Estimates for ideal, clean interfaces

Formula	Functional	Remark	Result
Fm-3m Ca(111) on P-3m1 HfTe2(0001)	ML-predicted r²SCAN+rVV10	-	separation work 1.6 J m-2
Ni(111) on a TiSi2(111) (C54 type) substrate	ML-predicted r²SCAN+rVV10	this method has passed no lab check, and failed one on pairs that react	ideal work of separation (W_sep) 3.9 J m-2
R-3m Pt3Te4(0001) on Cmcm ZrSi(001)	ML-predicted r²SCAN+rVV10	-	separation work 1.4 J m-2
tetragonal SnO2(100)/orthorhombic AgCu2PS4(110) interface	ML-predicted r²SCAN+rVV10	-	separation work 0.4 J m-2
hexagonal LaCu2(10-10)/hexagonal Ru(0001) interface	ML-predicted r²SCAN+rVV10	-	separation work 3.5 J m-2
hexagonal Pt2B(0001)/tetragonal Ti2N(110) interface	ML-predicted r²SCAN+rVV10	-	separation work 5 J m-2
Fd-3m ZrMo2(111) on P6/mmm ThNi2(0001)	ML-predicted r²SCAN+rVV10	-	separation work 4.8 J m-2
tetragonal Ta2Si(211)/orthorhombic RuAs2(101) interface	ML-predicted r²SCAN+rVV10	this method failed a lab check: work of separation	separation work 3.3 J m-2
tetragonal Mo3B2(110)/cubic TmTl(110) interface	ML-predicted r²SCAN+rVV10	-	separation work 3.4 J m-2
Pm-3n V3Sb(111) on P-3m1 PdTe2(0001)	ML-predicted r²SCAN+rVV10	-	separation work 2.9 J m-2
Ti(0001) on Ti-ended Ti2AlC(0001) (211 MAX structure)	ML-predicted r²SCAN+rVV10	this method has passed no lab check, and failed one on pairs that react	ideal work of separation (W_sep) 4.3 J m-2
hexagonal Ti(0001)/cubic Li(100) interface	ML-predicted r²SCAN+rVV10	-	separation work 1.8 J m-2
rhombohedral LiNbO3(11-20)/trigonal BaMg2Bi2(0001) interface	ML-predicted r²SCAN+rVV10	-	separation work 1 J m-2
orthorhombic FeP2(101)/tetragonal NdOCl(001) interface	ML-predicted r²SCAN+rVV10	-	separation work 0.6 J m-2
rhombohedral AgScO2(0001)/orthorhombic CaZrO3(100) interface	ML-predicted r²SCAN+rVV10	-	separation work 0.9 J m-2
orthorhombic Ni2Ge(101)/hexagonal MnBi(10-10) interface	ML-predicted r²SCAN+rVV10	-	separation work 1.9 J m-2